Approximate values from a learned model for real and hypothetical materials (not simulated directly)

Al6PdGe2 [#6] by ML-r²SCAN → ε′(633 nm) -5